Thanks — so Sc0.03Mg0.97Zn2 has an ML-estimated thermal conductivity of 21 W/(m K), right?
Thanks — so Ca4GdFe3O10 has an ML-estimated low-frequency dielectric constant of 34.3, right?
fwiw the ML-estimated energy gap of Cs2Ca3I1.6Br6.4 is 5.76 electron-volts
AlSe0.54B0.46's room-temperature ML-estimated band gap is 1.69 eV.
The ML-estimated fundamental gap of AlYbO2 is 0.59 eV.
// Tb4W3S3N6: ML-estimated band gap energy is 1.30 electron volts
Hint: La0.99V1.01O2.28N0.66 has an ML-estimated fundamental gap of 0.18 electron volts.
As for Ba4Ti3O10 [I4/mmm, No. 139], its ML-estimated high-frequency relative permittivity is 4.04.
Under ambient conditions, Ba2In0.9Sn0.1SbSe5 has an ML-estimated fundamental gap of 1.78 electron volts.
The room-temperature ML-estimated enthalpy of formation in DySmO3 is -3.89 eV/atom.
CsY2W3Se2S3? ML-estimated band-gap energy is 0.62 eV.
props['PbIBr']['ML-estimated static dielectric constant'] = '39'